Rough figures, taken from calculations and perturbed at random

At the approximate r2SCAN level, Fe_int in the 0 charge state in HfO2 in Pca21 (polar orthorhombic, unpaired electrons: 2) shows a diffusion barrier (along [0 0 1]) of 1.82 eV.